Crystal; Space group; Theory; Predicted electronic band gap [eV]
Al2CrO6; P21; ML-r²SCAN; 1.19